Estimated by a model fitted to DFT

hexagonal NbN(10-12) on top of cubic AlAs(110) was studied in surrogate r2SCAN+rVV10 (remark: this method failed a lab check: work of separation), where its work of separation equals 2.98 J/m^2.